Estimates, from a fitted model

# ML-estimated band gap [eV]; ML-estimated atomic volume Ω [Å³]; ML-estimated bulk modulus K [GPa]; ML-estimated ε_∞
BaZnGeS₄ is 3.55, 25.3, 36.3, 4.77
NaRhS₂ is 1.21, 17.69, 74, 8.5
CsSb(SF4)2 is 4.40, 18.65, 14.6, 2.41
Rb₂PtC₄N₄O₄ is 3.23, 17.12, 18.9, 2.79
Tl2Sn(SbS3)2 is 1.55, 26.3, 24.7, 8.5
As0.2P3.8S3I2 (P-1) is 2.13, 28.8, 12.5, 5.9
NdMgTeO₀.₉₉S₀.₀₁ is 1.74, 21.4, 69, 7.0
Ag₃As₂P₃S₁₂ is 2.28, 21.8, 21.0, 6.2
CsSc7Se11 is 1.27, 25.2, 51, 7.3
rhombohedral Al₀.₉₂Ga₀.₀₈H₃ (R3̄c) is 3.93, 8.88, 38.2, 4.35
Sc₀.₈Rh₁.₂S₃ is 0.90, 17.90, 107, 12.0
K2Bi2GeS6 is 1.70, 26.9, 25.2, 6.4
Eu0.75Ca0.25Te2P2 is 1.02, 27.7, 32.1, 11.0
YbI₀.₅₆Br₀.₄₄O is 2.84, 21.7, 42.0, 4.30
Nd₃BH₆CF₄ is 3.92, 11.77, 61, 3.51
Cu₀.₆₇₅Ga₀.₆₀₁₄In₀.₀₁₈₆Ge₀.₃₆₅S₂ is 2.29, 19.73, 64, 6.4
MoS₀.₃₆Se₁.₆₄ is 1.64, 19.73, 47.9, 13.2
monoclinic Tl₂Hg₂PdBr₈ (C2/m) is 2.15, 30.5, 17.5, 4.62
Ba3TlSe4Cl is 2.11, 31.9, 32.1, 5.4
cubic NaSeBiO (Fm3̄m) is 1.07, 20.3, 51, 8.3
Si0.08Ge0.92O2 is 5.08, 12.71, 64, 2.97
Er₀.₂Ga₀.₈N is 3.15, 12.36, 173, 5.3
Cs₂Mn₂P₃O₁₂ is 1.97, 14.98, 46.7, 3.12
Fe(ClO₃)₃ is 3.00, 14.56, 22.8, 3.19